# Surrogate-model predictions for real and hypothetical materials (not first-principles results)

compound, theory, remark, work per unit area to separate the interface without relaxation [J/m^2]
GaY on amorphous HfO2, ML-DFT-r2SCAN, a learned potential made the glass, 3.08